Surrogate-model predictions

Formula & Method & Remark & Work of separation [J/m^2] \\
\hline
YGa2 (0001) (P6/mmm)/InBi (102) (P4/nmm) & surrogate r²SCAN+rVV10 & - & 1.8 \\
PdCoO2 (01-12) (R-3m)/CaPdF6 (10-11) (R-3) & surrogate r²SCAN+rVV10 & this method failed a lab check: work of separation & 1.4 \\
P63/mmc Nb2AlC(0001) on Pnma NdGaO3(110) & surrogate r²SCAN+rVV10 & this method failed a lab check: work of separation & 2.8 \\
ZrB2 (10-11) (P6/mmm)/LaFeO3 (100) (Pnma) & surrogate r²SCAN+rVV10 & this method failed a lab check: work of separation & 2.3 \\
P-3m1 SiTe2(01-11) on P63/mmc Ti(0001) & surrogate r²SCAN+rVV10 & - & 3.2 \\
TaO2 (100) (P42/mnm)/SrTl (110) (Pm-3m) & surrogate r²SCAN+rVV10 & - & 0.9 \\
GeTe (111) (Fm-3m)/Cu2MgSiS4 (010) (Pmn21) & surrogate r²SCAN+rVV10 & - & 0.4 \\
Pt2Si (101) (I4/mmm)/CdGeAs2 (110) (I-42d) & surrogate r²SCAN+rVV10 & this method failed a lab check: work of separation & 1.7 \\
SrNbO3 (010) (Pnma)/HfN (100) (Fm-3m) & surrogate r²SCAN+rVV10 & - & 1.9 \\
V3Ge (111) (Pm-3n)/Pd3Te2 (021) (Cmcm) & surrogate r²SCAN+rVV10 & - & 3.6 \\
LaRu2 (111) (Fd-3m)/ZrB12 (111) (Fm-3m) & surrogate r²SCAN+rVV10 & - & 4.9 \\
P42/mnm TaO2(100) on Pm-3m Ca3BiN(110) & surrogate r²SCAN+rVV10 & this method failed a lab check: work of separation & 1.1 \\
La2O2Te (103) (I4/mmm)/TiO2 (100) (P42/mnm) & surrogate r²SCAN+rVV10 & - & 1.1 \\
In (001) (I4/mmm)/CaO (100) (Fm-3m) & surrogate r²SCAN+rVV10 & this method failed a lab check: work of separation & 0.7 \\
Pnma CaSnO3(010) on R-3m Al4C3(0001) & surrogate r²SCAN+rVV10 & - & 1.8 \\
LaH2 (111) (Fm-3m)/YF3 (101) (Pnma) & surrogate r²SCAN+rVV10 & this method failed a lab check: work of separation & 0.9 \\
Cmce P(010) on P-3m1 MgAl2C2(0001) & surrogate r²SCAN+rVV10 & - & 0.7 \\
TiRe (100) (Pm-3m)/W2C (101) (Pbcn) & surrogate r²SCAN+rVV10 & - & 6.8 \\
I41/amd YSi2(101) on Pm-3m TbMg(100) & surrogate r²SCAN+rVV10 & - & 2.6 \\
Pm-3m BaMoO3(111) on Cmcm ZrSi(001) & surrogate r²SCAN+rVV10 & - & 2.9 \\
PbTe (100) (Fm-3m)/GeAsSe (001) (Pnna) & surrogate r²SCAN+rVV10 & - & 0.3 \\
Ta2Se (001) (P4/nmm)/ZrTe (10-10) (P-6m2) & surrogate r²SCAN+rVV10 & - & 0.3 \\
TbHg (100) (Pm-3m)/Ir4Si5 (001) (P21/m) & surrogate r²SCAN+rVV10 & - & 3.6 \\
PtSn2 (110) (Fm-3m)/WTe2 (001) (Pmn21) & surrogate r²SCAN+rVV10 & - & 0.4 \\